Crystal  Space group  Functional  Bulk modulus [GPa]
KPSeS2  Immm  ML-r²SCAN+rVV10  16.5
ZnInGa6Co4Te2Mo  P1, no. 1  ML-r2SCAN  93